Properties predicted by machine learning for known or invented materials (not calculations):

When tetragonal Sr2Zn4Al3Sn (P-4m2) is calculated with ML-r2SCAN, the λ_dip (reflectance) is 593 nm. We ran ML-r2SCAN on orthorhombic Hf3VC2 (Imma) and found that its ρλ figure of merit along the worst transport axis is 30.6 ×10⁻¹⁶ Ω m². When orthorhombic Cs2In2As2O (Pna21) is calculated with ML-DD-r2SCANH with spin-orbit coupling, the minimum direct energy gap less the fundamental gap with the dielectric-dependent hybrid DD-r²SCANH is 0.012 eV. When rhombohedral Sr7Mg2Mn3As2O20 (R-3m) is calculated with ML-r2SCAN+U, the μ_0M_s is 0.094 T. When orthorhombic Hf6Cu2Zn (Immm) is calculated with ML-r2SCAN, the bandwidth of hyperbolic dispersion is 0.000 eV. We ran ML-HSE06 on cubic Al8SbP7 (F-43m) and found that its estimated band gap with SOC is 1.59 eV. We ran ML-r2SCAN+rVV10 on triclinic MgAg8TeSe6S (P-1) (T = 300 K) and found that its lattice thermal conductivity along [001] is 0.42 W/(m K). When monoclinic KBa2Si4O7 (Pm) is calculated with ML-r2SCAN, the density of states at the Fermi energy is 0.061 per eV per atom. We ran ML-r2SCAN+U shifted to the HSE06 gap on monoclinic CoMnTi2O6 (P21/c) and found that its maximum theoretical PV efficiency for a 0.5-micrometer-thick absorber (direct absorption only) is 6.0 %. When monoclinic Mn6V4Ni3Bi2As8 (Cm) is calculated with ML-r2SCAN+rVV10, the absolute DOS spin polarization at EF is 20.3 %. We ran ML-r2SCAN on cubic ScTiNiIr (F-43m) and found that its unscreened Drude plasma frequency ħω_p is 2.89 eV. When tetragonal SnGe2Si (I-42d) is calculated with ML-r2SCAN shifted to the HSE06 gap, the maximum theoretical PV efficiency for a 0.5-micrometer-thick absorber (direct absorption only) is 22.0 %. When the V(Te)^× defect in orthorhombic Sc5SbTe4 (Immm) (Te-rich regime) is calculated with ML-r2SCAN, the ΔEf without atomic relaxation is 3.67 eV. When Y3PtAl3Ge2 (P-62m) is calculated with ML-r2SCAN, the R at λ = 450 nm is 50.4 %. When trigonal YNbS2 (P3m1) (T = 300 K) is calculated with ML-r2SCAN, the median speed of heat-carrying phonons is 3.04 km/s. When La6Y6Zn2Ru3Rh7 (P3m1) is calculated with ML-r2SCAN, the product of electrical resistivity ρ and carrier mean free path λ is 33.4 ×10⁻¹⁶ Ω m².